Estimates, from a fitted model

For each compound: ML-estimated volume per atom [Å^3]; ML-estimated bulk modulus K [GPa]
K4Ti2Si6TcO20 = 13.6 82
Rb6B4O9 = 17.4 35.3
Sr3YIr2O9 = 13.5 153
Ho3SbS4F6 = 17.8 59
MgH7Zn3NO6 = 10.4 50
Rb2La4Cu4S9 = 23 49.6
monoclinic Ca6Zn7F26 [C2/m] = 13.0 69
BaCoSbO4F = 14.0 83